Learned estimates of DFT results for materials that may not exist (not calculations):

ML-r2SCAN+rVV10 run on W₅InB₁₈ (P3m1), (112̄0) slab finished: work function = 4.81 eV
ML-r2SCAN on a learned potential's paths run on WRh₂ (P6₂22), interstitial rhodium diffusion, path: the easiest finished: migration energy = 0.53 eV
an ML model of the study of adsorption in HSE06+D4 (starting from r2SCAN's structures) run on Y₂Pt₄Si₃ (Cmce), (010) slab finished: H adsorption energy (HSE06+D4) = -0.60 eV
ML-DFT-r2SCAN run on Ra₆La₃Nb₃Zn₂O₂₀ (P2₁2₁2₁) finished: effective mass of electrons = 2.53 mₑ
ML-DFT-r2SCAN run on Zr7Zn7Co2Si16 (P-1), Co and Zn on each other's sites, charge: 0 finished: ΔE for site exchange of a nearby atom pair = 0.65 eV
ML-DFT-r2SCAN run on a-Ta₄₅Ni₂₈Ti₂₇ (at.%) (remark: a learned potential made the glass; the modulus is about 15% above a fully relaxed glass's) finished: elastic modulus (E) = 119 GPa
ML-DFT-r2SCAN run on O in Au at 750 K finished: ΔG_seg at grain boundaries = -0.35 eV
ML-r2SCAN+rVV10 run on non-crystalline (ZrO₂)₀.₄₆₆(Ta₂O₅)₀.₁₆₆(TiO₂)₀.₃₀₇(Y₂O₃)₀.₀₆₁ (remark: a learned potential made the glass) finished: elastic modulus (E) = 119 GPa
ML-DFT-r2SCAN run on Sm2Tc2O7 (Fd-3m), at 300 K finished: κ_lat without phonon-isotope scattering = 4.0 W/(m K)
ML-r2SCAN+rVV10 run on InSe(0001) (R3m) deposited on Si(110) (Fd3̄m), coincidence cell 2 (remark: this method failed a lab check) finished: work of separation = 0.52 J m⁻²
ML-DFT-HSE06 run on NdS2O4Cl (P4/mmm) (remark: 4f levels left out) finished: estimated electronic band gap = 3.72 eV
ML-DFT-HSE06 run on Dy2SnTe4 (P-31m) finished: static dielectric constant ε0 = 35.3
ML-DFT-r2SCAN run on LaPd₂CuS₄ (Cmc2₁) finished: elastic shear modulus = 28.2 GPa
ML-r2SCAN on a learned potential's paths run on Zr₈Mn₆Sn₃Ru (Imma), tin diffusion via vacancies, path: the easiest finished: migration energy = 1.70 eV
ML-DFT-HSE06 run on SrSnO3 (R3c), F on O's site (remark: further charges may be stable) finished: (+/0) thermodynamic transition level above the valence band edge = 3.46 eV
an ML model of a dielectric-dependent hybrid with spin–orbit coupling run on β-Al0.5In0.5GaO3/β-In0.25Ga1.75O3 on β-Ga2O3(001) (remark: this method failed a lab check) finished: ΔEc (β-In₀.₂₅Ga₁.₇₅O₃ relative to β-Al₀.₅In₀.₅GaO₃) = -0.12 eV
an ML model of the study of adsorption in HSE06+D4 (starting from r2SCAN's structures) run on ordered Tb₂Co₃Si₂.₅Sn₂.₅ (P1), (111) slab finished: ΔE_ads(CO) at the HSE06-D4 level = -2.36 eV
ML-DFT-r2SCAN run on LiSnPdPb₂ (I4/mcm), (001) slab finished: Ead of F using r²SCAN = -0.96 eV
ML-DFT-HSE06 run on Tl₂HfO₃ (P3̄), strontium on the hafnium site (Sr_Hf) (remark: further charges may be stable) finished: (+/0) thermodynamic transition level above the valence band edge = 0.10 eV
ML-r2SCAN with HSE06 band edges run on ZrMo₂–Ge(110) interface (remark: this method failed a lab check) finished: ΦBn = 0.50 eV
ML-r2SCAN+rVV10 run on NbP₂Se₆ (Fdd2), (010) slab finished: specific surface energy = 0.22 J m⁻²
ML-r2SCAN+rVV10 with HSE06 band edges run on germanium monotelluride (R3m), antimony on the germanium site (Sb_Ge), at the allowed chemical potentials that minimize its formation energy (remark: further charges may be stable) finished: midgap formation energy = 0.60 eV
ML-DFT-r2SCAN run on La₂Bi₂Ti₃O₁₂ (Aea2) finished: static dielectric constant ε0 = 93
ML-DFT-HSE06 run on non-crystalline (Sc₂O₃)₀.₄₃₉(GeO₂)₀.₅₆₁ (remark: a learned potential made the glass) finished: estimated band gap including tail states = 4.96 eV